Machine-learning estimates, not calculations

Formula  Method  Remark  Work of interfacial separation [J m⁻²]
P-Ti$_3$AlC(100) deposited on hexagonal LaCu$_2$(10$\bar{1}$1)  surrogate r2SCAN+rVV10  -  2.38
orthorhombic CaSnO$_3$(100) deposited on tetragonal Si$_3$Ge(112) [diamond structure (110)]  surrogate r2SCAN+rVV10  -  2.43
R-3m PtCoO2(01-12) on P63/mmc V2GaC(10-10)  surrogate r2SCAN+rVV10  -  2.51
α-Ga(111) deposited on cubic Ar(111)  surrogate r2SCAN+rVV10  this method failed a lab check: work of separation  0.19
P42/mnm MgF2 (110)/P63/mmc BaNiO3 (10-10) junction  surrogate r2SCAN+rVV10  -  0.38
tetragonal PdS(001) deposited on cubic CdTe(100)  surrogate r2SCAN+rVV10  -  0.9
monoclinic ScAl$_3$N$_4$(010) [wurtzite (11-20)] deposited on layered hexagonal MgMoN$_2$(0001)  surrogate r2SCAN+rVV10  -  2.24
hexagonal Mo$_2$GaC(0001) deposited on inverse perovskite K$_3$AuO(100)  surrogate r2SCAN+rVV10  this method failed a lab check: work of separation  0.95
cubic SrTl(100) deposited on hexagonal YSF(10$\bar{1}$0)  surrogate r2SCAN+rVV10  this method failed a lab check: work of separation  0.88
orthorhombic HfSi(001) deposited on cubic CoAl(110)  surrogate r2SCAN+rVV10  -  3.06
tetragonal Mo$_3$B$_2$(201) deposited on cubic TmAu(110)  surrogate r2SCAN+rVV10  -  3.3
tetragonal V$_3$B$_2$(100) deposited on trigonal Ag$_2$BaS$_2$(10$\bar{1}$1)  surrogate r2SCAN+rVV10  this method failed a lab check: work of separation  2.27
tetragonal Pt$_2$Si(100) deposited on orthorhombic TiSi(001)  surrogate r2SCAN+rVV10  -  2.94
orthorhombic PtSi(011) deposited on hexagonal close-packed Lu(10$\bar{1}$0)  surrogate r2SCAN+rVV10  -  4.24
rhombohedral BiAlO$_3$(11$\bar{2}$0) deposited on orthorhombic Sr$_2$SnS$_4$(100)  surrogate r2SCAN+rVV10  -  0.81
B2 NdHg(100) deposited on trigonal Si$_3$N$_4$(10$\bar{1}$0)  surrogate r2SCAN+rVV10  this method failed a lab check: work of separation  3.21